Estimates, from a fitted model

# ML-estimated static relative permittivity; ML-estimated thermal conductivity κ [W/(m K)]; ML-estimated band gap [eV]
SrCu(OH)₄·H₂O | 7.7 1.98 3.26
Zr2Ag3F11 | 12.3 0.92 5.25
Ca₂.₉₅Hg₀.₀₅MgO₄ | 12.8 8.1 5.80
MnFeO₃ | 18.9 6.5 1.51
Sr₅Ta₃.₄₃Nb₀.₅₇O₁₅ | 33.7 1.53 4.24
Pnma Nd₀.₀₄La₀.₉₆ScO₃ | 28.1 3.93 5.80
BaNaPO₄ | 10.4 1.83 7.06
Dy4ZrTa4O18 | 19.4 1.98 4.66
Li₃Er₀.₉₅Bi₀.₀₅N₆O₁₈ | 5.4 1.45 4.47
NaTi₂InS₆ | 26.6 1.12 1.28
Ba3CeV3S12 | 13.2 0.80 1.52
Ga₂S₀.₀₁Se₂.₉₉ | 10.5 1.93 2.19
SeCoMoF₆ | 6.4 1.68 2.37
CrF6 | 4.62 1.57 3.07
Ba₃LaP₃O₁₂ | 10.4 2.01 7.13
SrHg₂Br₂O₂ | 10.7 0.76 2.74
Ba2Sr3Ta3.13Nb0.87O15 | 34.7 1.30 4.00
BaSnV₂O₈ | 10.4 3.12 2.88
Ba₃Sr₀.₈₅Pb₀.₁₅Nb₂O₉ | 35.6 1.39 3.75
Te₀.₉₅O₀.₀₅ | 42.7 1.27 0.41
R-3m ErCdPO | 19.4 3.20 1.97
ScAl₃B₄O₁₂ | 9.8 9.1 6.77
GeO (germanium monoxide) | 14.2 6.4 1.97
CdI | 14.7 0.74 2.48